Machine-learning estimates (not simulated directly).

* Ga4LiSr (space group P-6m2, hexagonal): ML-r2SCAN meta-GGA predicted band gap E_g 0.00 eV
* Nb2O7Sn (space group Pnna, orthorhombic), vacant O site: ML-HSE06 hybrid DFT (remark: further charges may be stable) (+/0) CTL above the VBM 3.60 eV
* CaCo4EuGe3P (space group Cmmm, orthorhombic): ML-r2SCAN meta-GGA shear modulus 70 GPa
* film of ZrSiSe(001) on NaH(100): ML-r²SCAN+rVV10 (remark: this method failed a lab check) work of interfacial separation 0.26 J/m²